A machine-learned model estimated all of the following values to approximate the stated functional; they are not calculations or measurements. Some random noise has been added.

This section concerns a film of CuPd (110) on YF₃ (001) (β-YF3 structure) with H at a coverage of 0.64 ML at the interface (remark: not checked against measurements), whose relaxed separation work in ML-predicted r2SCAN meta-GGA is 0.37 J m-2.
The ML-predicted r2SCAN meta-GGA functional places the separation energy per unit area (after relaxation, impurity kept on the side that minimizes the energy) for Ag (001) on TaSi₂ (0001) (C40 structure) with S at a coverage of 2/3 ML between them (remark: not checked against measurements) at 0.8 J m-2.
Modelling a defect pair of a vacancy on the Ge sublattice and a substitutional O impurity at the Si site in zinc-blende Si0.5Ge0.5 (modeled as an ordered alloy) with ML-predicted HSE06 hybrid DFT, one finds that the binding energy (neutral pair from neutral constituents, positive = bound) is about 1.5 eV.
For a defect pair of Te substituting for O and Co at an interstitial site in tetragonal germanium(IV) oxide, the ML-predicted HSE06 hybrid DFT pair binding energy (positive if bound) for neutral pair from neutral constituents is -0.52 eV.
The ML-predicted HSE06 hybrid DFT number for the binding energy (positive if they attract) (between neutral defects) of the complex formed by a Mn interstitial defect and a vanadium-on-Ge substitution in zinc-blende SiGe (F-43m, No. 216, chemically ordered alloy) is 1.8 eV.
For the V₃Si (A15)/SiGe (001) heterointerface hosting an extra Sc atom between lattice sites (remark: an idealized interface), ML-predicted r2SCAN meta-GGA gives the segregation energy (dopant energy at the best interface site minus that inside the semiconductor) as -2.08 eV.
This section concerns a nickel interstitial defect complexed with a nitrogen atom occupying an arsenic lattice site in GaAs, whose binding energy (positive if they attract) (between neutral defects) in ML-predicted HSE06 hybrid DFT is about 0.4 eV.
Turning to a cluster of one Sn and one S substituted next to a vacancy in Ge (germanium), the ML-predicted HSE06 hybrid DFT cluster binding energy (isolated neutral vacancy and dopants minus the neutral cluster) amounts to 3.13 eV.
This section concerns Au on In's site next to Pt on In's site in zinc-blende InP (F-43m), whose E_bind (neutral pair from neutral constituents, positive means attraction) in ML-predicted HSE06 hybrid DFT is about 0.33 eV.
Property: separation energy per unit area (after relaxation, impurity kept on the side that minimizes the energy); system: the interface between Mo (110) and Sr-terminated SrHfO₃ (010) (orthorhombic perovskite structure) containing N at an areal density of 3.0 nm^-2 (remark: this method failed a lab check: a work of adhesion's change between two substrates); ML-predicted r2SCAN+rVV10 value: 0.8 J m-2.
The ML-predicted r2SCAN meta-GGA result for the dopant segregation energy of Ru at an interstitial site placed at the YGe-on-Si (001) interface (remark: an idealized interface) is -2.62 eV.
Using ML-predicted r2SCAN meta-GGA, we find that the segregation energy (negative when the best interface site is more stable than a site inside the semiconductor) for one Pd atom in an interstitial position sitting between the Nb (bcc) film and the Si (110) surface (remark: an idealized interface) is about -2.0 eV.
Modelling W on Si's site next to interstitial Fe in diamond cubic Si (Fd-3m) with ML-predicted HSE06 hybrid DFT, one finds that the E_bind for neutral pair from neutral constituents (isolated defects minus complex) is 2.1 eV.
Applied to a layer of Ni (111) on a substrate of Ta-terminated TaN (0001) (ε-TaN structure) with 5.7 atoms of B per square nanometre sandwiched between them (remark: this method has passed no lab check, and failed one on pairs that react), ML-predicted r2SCAN+rVV10 gives the film-substrate work of separation (including relaxation, with the impurity remaining on the surface where it is more stable) as 5.4 J m-2.
